Approximate values: calculated results with some random noise added.

The ΔE_seg (bulk reference) obtained with approximate r2SCAN (VASP, relaxed) for P for Si in plane 2 (site 4, with 1 Ni, 2 Ge and 2 Si as neighbours) at a contact of amorphous Ni0.50(Si,Ge)0.50 on Si0.5Ge0.5, sample 4 is -0.93 eV.
Within the approximate r2SCAN+rVV10 approximation, the work of interfacial separation for the InTe(100) [Fm3̄m]/LaOF(001) [P4/nmm] interface (remark: this method failed a lab check: work of separation) takes the value about 0.29 J/m2.
System: a Cu(111) contact to 1L-BiOCl; functional: approximate r2SCAN+rVV10; unrelaxed W_sep: 0.07 J/m2.
Next is CdTe/Hg0.625Mg0.375Te on CdTe(001), where approximate HSE06 + spin-orbit coupling puts the CBO (Hg₀.₆₂₅Mg₀.₃₇₅Te relative to CdTe) at about -0.55 eV.
Going by approximate r2SCAN+rVV10, the work of interfacial separation for the GdSb(100) [Fm3̄m]/Nd(0001) [P6₃/mmc] interface should be about 1.8 J/m2.
We consider Mg on Hf's site next to W on Hf's site in monoclinic HfO2 (P21/c), for which the approximate HSE06 (0/−) acceptor level below the conduction band is about 2.15 eV.
The approximate r2SCAN prediction for the ΔE_seg (In₀.₂₅Ga₀.₇₅As bulk → interface) of Zn_Ga or Zn_In at the In₀.₂₅Ga₀.₇₅As/GaAs(001) interface (0.78×10¹⁴ cm⁻²) is 0.1 eV.
[approximate HSE06] The metastable (2+/+) double donor level above the valence band for Mo at the In position next to C at the O position in bixbyite In₂O₃ (remark: a level of C_O–Mo_In may be missing) is about 0.84 eV.
For the Ba₀.₅Sr₀.₅TiO₃/K₀.₅Ag₀.₅NbO₃ interface, pseudomorphic on SrTiO₃(001) (remark: this method failed a lab check: barrier for electrons), the approximate dielectric-dependent hybrid + spin-orbit coupling CBO (K₀.₅Ag₀.₅NbO₃ relative to Ba₀.₅Sr₀.₅TiO₃) is about -0.68 eV.
In the case of S at the N position next to B at the Al position in wurtzite AlN (P6₃mc), the minimum computed energy of the pair at 3.64 Å relative to the pair at its shortest separation (total charge +1) from approximate r2SCAN is 1.16 eV.
Within approximate HSE06, the Eb (neutral defects, isolated defects minus complex) for a missing O atom next to Hf at the Si position in low quartz (SiO₂) comes to 0.2 eV.
Estimated VBO (WSi₂N₄ relative to ZrNBr) for a vertical ZrNBr/WSi₂N₄ heterostructure of monolayers (remark: this method failed a lab check: barrier for holes) (approximate r2SCAN+rVV10 with HSE06 band edges): about 1.6 eV.
[approximate HSE06] The (0/2−) transition level below the conduction band for Si at the Hf position next to Ba at the Hf position in monoclinic HfO₂ (P2₁/c) (remark: the host may rearrange around Ba_Hf–Si_Hf(0)) is 3.85 eV.
Approximate r2SCAN+rVV10 work of separation (WoS) for Ni(111) bonded to YF₃(111) (remark: this method failed a lab check: a work of adhesion's change between two substrates): about 0.71 J/m2.
The approximate HSE06 + spin-orbit coupling prediction for the VBO (Si₀.₃₁₂₅Ge₀.₆₈₇₅ relative to Si₀.₁₈₇₅Ge₀.₈₁₂₅) of the SiGe (Ge fraction 0.6875)/SiGe (Ge fraction 0.8125) interface, pseudomorphic on Ge(001) is about -0.15 eV.
If you need the diffusion activation energy for v_Ni-mediated W_Ni diffusion in fcc Ni, approximate r2SCAN gives 2.55 eV.
